Calculated results with some random noise added

AlN (aluminum nitride), Be(Al)–Si(Al) complex | approximate HSE06 | E(1+/0) - E_VBM: 0.81 eV